Machine-learning estimates for known or invented materials:

orthorhombic ScHfZn₂ (space group Cccm, no. 66)
functional: ML-DFT-r2SCAN
plasma frequency: 3.24 eV

amorphous zirconia with an Ir₃Mo metal gate, with 4.5 interfacial O atoms per nm²
functional: ML-DFT-r2SCAN
remark: a learned potential made the glass; this method failed a lab check
effective work function: 5.05 eV

BaCuCrS3 (space group P21/m), Cu vacancy
functional: ML-DFT-HSE06
remark: further charges may be stable
transition level above valence band (+1/0): 0.02 eV

gallium antimonide/In₀.₈₇₅Al₀.₁₂₅As₀.₅Sb₀.₅ heterostructure, coherently strained to (001)-oriented Al₀.₁₂₅Ga₀.₈₇₅Sb
functional: ML-HSE06 + SOC
remark: this method failed a lab check
electron barrier from the first layer into the second: -0.47 eV

monoclinic Y₃Sc₂Ga₂Rh₃S₅O₃₀ (space group Pm, no. 6)
functional: ML-DFT-HSE06
predicted band gap: 3.53 eV

orthorhombic MoC (410) surface (space group Pnma, no. 62)
functional: ML-DFT-r2SCAN
surface energy: 3.01 J/m²

monoclinic SiTe₂O₈ (112̄) surface (space group P2/c, no. 13)
functional: ML-DFT-r2SCAN
surface energy: 1.06 J/m²

RuAl(110) on AlN(11−20) (wurtzite structure)
functional: ML-r2SCAN+rVV10
remark: this method failed a lab check
work of separation: 2.35 J/m²

orthorhombic Sc₂RuPd (001) surface (space group Pmma, no. 51)
functional: ML-DFT-r2SCAN
work function: 3.87 eV

tetragonal YHf₄Sc₂Pd₂Ru₃Rh₆ (space group P4/mmm, no. 123)
functional: ML-DFT-r2SCAN
bulk modulus: 183 GPa

rhombohedral HgNb₂S₄ (0001) surface (space group R3̄m, no. 166)
functional: ML-DFT (LDA)
work function: 5.92 eV

tetragonal GaBi₃N₄ (001) surface (space group P4₁2₁2, no. 92)
functional: ML-DFT-r2SCAN
ionization potential: 4.13 eV

SnCPAg₃O₃ homobilayer
functional: ML-r2SCAN+rVV10
remark: this method failed a lab check
work of separation: 0.358 J/m²

lead(111)/nickel monosilicide (011) (MnP structure)
functional: ML-r2SCAN+rVV10
remark: this method failed a lab check
work of separation: 1.43 J/m²

lithium oxide (111) (Fm3̄m) on tin disulfide (0001) (P3̄m1)
functional: ML-r2SCAN+rVV10
remark: this method failed a lab check
work of separation: 0.33 J/m²

Fe2CoCu5 (space group Pbam), (101) surface
functional: ML-RPBE
adsorption energy of H by RPBE: -0.36 eV

monoclinic Ca₁₂TlZn₉Pb₂ (space group P2/c, no. 13)
functional: ML-r2SCAN+rVV10
energy of formation: -0.36 eV per atom

BiMgZnAlP2 (space group P3m1), (01-14) surface
functional: ML-r2SCAN+rVV10
surface energy: 0.68 J/m²

monoclinic Sc₃Be₄Al₂Cr₃Se₁₆ (space group Pm, no. 6), at 300 kelvin
functional: ML-DFT-r2SCAN
isotopically pure lattice thermal conductivity: 6.3 W/(m K)

orthorhombic TlYO₃ (space group Ibca, no. 73)
functional: ML-DFT-r2SCAN
electronic permittivity: 4.88

tetragonal Sr₁₅HgSc₈Nb₈O₄₈ (space group I4̄, no. 82)
functional: ML-r2SCAN+U
bulk modulus: 157 GPa

monoclinic SbAsTeSeS (space group P2₁/c, no. 14)
functional: ML-HSE06+D3
energy of formation: -0.13 eV per atom

magnesium fluoride (110) (P4₂/mnm) on nickel(II) sulfide (112̄0) (R3m)
functional: ML-r2SCAN+rVV10
remark: this method failed a lab check
work of separation: 0.38 J/m²

tetragonal CuInSiS₄ (space group I4̄, no. 82), boron-on-silicon substitution
functional: ML-DFT-HSE06
remark: further charges may be stable
transition level above valence band (0/-1): 0.59 eV